According to ML-r²SCAN, N4PtIn (I422) has an elastic stiffness constant C66 of 37.0 GPa.
According to ML-r²SCAN, In9Pt2Dy3 (Immm, No. 71) has an elastic stiffness constant C66 of 39.5 GPa.
At the ML-r²SCAN level, AuRu2Hf3 (P4/mmm, No. 123) shows an elastic stiffness constant C66 of 65.1 GPa.
According to ML-r2SCAN+rVV10, LaBa2As4 (Fdd2, No. 43) has an elastic stiffness constant C66 of 23.3 GPa.
According to ML-r²SCAN, Ag6Ti9La6Li2O32 (P-1, No. 2) has an elastic stiffness constant C66 of 63.2 GPa.
At the ML-r²SCAN level, TeWO4 (P-1, No. 2) shows an elastic stiffness constant C66 of 42.8 GPa.
According to ML-r²SCAN, Y12Mg3ZrTi2Al6 (Amm2) has an elastic stiffness constant C66 of 48.0 GPa.
According to ML-r²SCAN, Si5NiMg2 (P-4m2, No. 115) has an elastic stiffness constant C66 of 37.7 GPa.